Machine-learning estimates, not calculations

A Zr–Cu defect pair (Zr_Al–Cu_i) in alpha-Al2O3 was studied in ML-DFT-HSE06, where its E_b for Zr_Al¹⁺ + Cu_i³⁺ → (Zr_Al–Cu_i)⁴⁺ (energy cost of separating the pair) equals -1.08 eV.
Within ML-DFT-HSE06, a complex of S at the Si position and vanadium at the C position in 4H-SiC is found to have an E_b for Fermi level at the conduction band minimum (energy cost of separating the pair) of 1.82 eV.
A C–Na defect pair (C_O–Na_i) in beta-Ga2O3 in C2/m was studied in ML-DFT-HSE06, where its E_b for C_O²⁻ + Na_i¹⁺ → (C_O–Na_i)¹⁻ (energy cost of separating the pair) equals 1.07 eV.
Within surrogate DFT-HSE06, an Ag–Cr defect pair (Ag_Si–Cr_i) in Si is found to have an E_b for Ag_Si¹⁻ + Cr_i¹⁺ → (Ag_Si–Cr_i)⁰ (energy cost of separating the pair) of 1.41 eV.
A B–Sb defect pair (B_In–Sb_In) in c-In2O3 was studied in ML-DFT-HSE06, where its E_b for Fermi level in the middle of the gap (energy cost of separating the pair) equals 0.31 eV.
Within ML-DFT-HSE06, Sn on Ga's site next to interstitial Li in wurtzite GaN in P63mc is found to have an E_b for Sn_Ga¹⁺ + Li_i¹⁺ → (Sn_Ga–Li_i)²⁺ (energy cost of separating the pair) of -0.45 eV.
A Re–vacancy defect pair (Re_Ga–V_Ga) in GaP was studied in ML-estimated DFT-HSE06, where its E_b for Fermi level in the middle of the gap (energy cost of separating the pair) equals 1.28 eV.
Within ML-estimated DFT-HSE06, a F–I defect pair (F_O–I_O) in hexagonal La2O3 in P-3m1 is found to have an E_b for Fermi level at the conduction band minimum (energy cost of separating the pair) of 0.83 eV.
A B–Cl defect pair (B_N–Cl_N) in h-BN was studied in ML-estimated DFT-HSE06, where its E_b for B_N¹⁻ + Cl_N⁰ → (B_N–Cl_N)¹⁻ (energy cost of separating the pair) equals 1.97 eV.
A B–Te defect pair (B_Al–Te_N) in AlN was studied in ML-predicted DFT-HSE06, where its E_b for Fermi level in the middle of the gap (energy cost of separating the pair) equals 1.5 eV.
A Be–Cl defect pair (Be_C–Cl_C) in cubic C in Fd-3m was studied in estimated DFT-HSE06, where its E_b for Be_C¹⁻ + Cl_C³⁺ → (Be_C–Cl_C)²⁺ (energy cost of separating the pair) equals 5.02 eV.
A N–Co defect pair (N_O–Co_i) in wurtzite BeO in P6_3mc was studied in ML-predicted DFT-HSE06, where its E_b for N_O¹⁻ + Co_i¹⁻ → (N_O–Co_i)²⁻ (energy cost of separating the pair) equals 0.04 eV.
Within ML-estimated DFT-HSE06, a Cr–Cu defect pair (Cr_i–Cu_i) in cuprite (Cu2O) is found to have an E_b for Cr_i⁰ + Cu_i⁰ → (Cr_i–Cu_i)⁰ (energy cost of separating the pair) of 1.09 eV.
A Li–Na defect pair (Li_Ga–Na_Ga) in monoclinic InGaZnO4 in P2/m (ordered alloy structure) was studied in ML-DFT-HSE06, where its E_b for Li_Ga¹⁻ + Na_Ga²⁻ → (Li_Ga–Na_Ga)³⁻ (energy cost of separating the pair) equals -0.3 eV.
A Be–W defect pair (Be_Ga–W_Ga) in GaAs was studied in ML-predicted DFT-HSE06, where its E_b for Fermi level at the valence band maximum (energy cost of separating the pair) equals 0.66 eV.
Within surrogate DFT-HSE06, Be on Hf's site next to Ti on Hf's site in HfSiO4 in I41/amd is found to have an E_b for Fermi level at the conduction band minimum (energy cost of separating the pair) of -1.04 eV.
An As–Mg defect pair (As_In–Mg_In) in InP was studied in surrogate DFT-HSE06, where its E_b for Fermi level in the middle of the gap (energy cost of separating the pair) equals 0.55 eV.
P on Ga's site next to Si on In's site in CuAu-I ordered InGaAs2 in P-4m2 (an ordered alloy) was studied in surrogate DFT-HSE06, where its E_b for P_Ga⁰ + Si_In¹⁺ → (P_Ga–Si_In)¹⁺ (energy cost of separating the pair) equals 0.15 eV.
Within ML-predicted DFT-HSE06, an Ag–Cu defect pair (Ag_La–Cu_Al) in rhombohedral perovskite LaAlO3 is found to have an E_b for Ag_La¹⁻ + Cu_Al⁰ → (Ag_La–Cu_Al)¹⁻ (energy cost of separating the pair) of 0.66 eV.
A Sc–vacancy defect pair (Sc_Si–V_Si) in beta-Si3N4 was studied in surrogate DFT-HSE06, where its E_b for Fermi level in the middle of the gap (energy cost of separating the pair) equals -0.39 eV.
Within estimated DFT-HSE06, an In–Fe defect pair (In_W–Fe_i) in tungstenite (WS2) in P6_3/mmc is found to have an E_b for In_W¹⁻ + Fe_i¹⁺ → (In_W–Fe_i)⁰ (energy cost of separating the pair) of 1.57 eV.
Within surrogate DFT-HSE06, Be on Mg's site next to Na on Mg's site in MgO in Fm-3m is found to have an E_b for Be_Mg¹⁺ + Na_Mg⁰ → (Be_Mg–Na_Mg)¹⁺ (energy cost of separating the pair) of 0.68 eV.
An As–P defect pair (As_O–P_O) in quartz (SiO2) in P3_221 was studied in estimated DFT-HSE06, where its E_b for As_O⁰ + P_O¹⁺ → (As_O–P_O)¹⁺ (energy cost of separating the pair) equals 2.95 eV.
Within ML-estimated DFT-HSE06, a F–Li defect pair (F_i–Li_i) in zinc-blende SiGe (ordered alloy structure) is found to have an E_b for F_i¹⁻ + Li_i¹⁺ → (F_i–Li_i)⁰ (energy cost of separating the pair) of 0.59 eV.
An Al–As defect pair (Al_Zn–As_Zn) in ZnO was studied in estimated DFT-HSE06, where its E_b for neutral defects (energy cost of separating the pair) equals -0.44 eV.
A N–Na defect pair (N_O–Na_i) in monoclinic HfO2 was studied in ML-predicted DFT-HSE06, where its E_b for N_O¹⁻ + Na_i¹⁺ → (N_O–Na_i)⁰ (energy cost of separating the pair) equals 0.37 eV.
Within ML-DFT-HSE06, an Ag–Al defect pair (Ag_Sn–Al_Sn) in rutile SnO2 in P4_2/mnm is found to have an E_b for Ag_Sn⁰ + Al_Sn⁰ → (Ag_Sn–Al_Sn)⁰ (energy cost of separating the pair) of 1 eV.
A N–F defect pair (N_F–F_i) in cubic CaF2 was studied in ML-DFT-HSE06, where its E_b for N_F⁰ + F_i¹⁻ → (N_F–F_i)¹⁻ (energy cost of separating the pair) equals 1.2 eV.
Within ML-predicted DFT-HSE06, a N–P defect pair (N_Se–P_Se) in 2H-WSe2 is found to have an E_b for N_Se⁰ + P_Se⁰ + h⁺ → (N_Se–P_Se)¹⁺ (energy cost of separating the pair) of 0.44 eV.
Ga on Ge's site next to Zn on Ge's site in diamond-cubic Ge in Fd-3m was studied in surrogate DFT-HSE06, where its E_b for Ga_Ge¹⁻ + Zn_Ge²⁻ + h⁺ → (Ga_Ge–Zn_Ge)²⁻ (energy cost of separating the pair) equals -0.38 eV.
A K–Sc defect pair (K_Sn–Sc_Sn) in α-SnO was studied in ML-DFT-HSE06, where its E_b for K_Sn¹⁻ + Sc_Sn¹⁺ → (K_Sn–Sc_Sn)⁰ (energy cost of separating the pair) equals 0.39 eV.
A Ga–W defect pair (Ga_Zr–W_Zr) in monoclinic ZrO2 in P2_1/c was studied in ML-DFT-HSE06, where its E_b for Ga_Zr¹⁻ + W_Zr¹⁻ + e⁻ → (Ga_Zr–W_Zr)³⁻ (energy cost of separating the pair) equals 0.01 eV.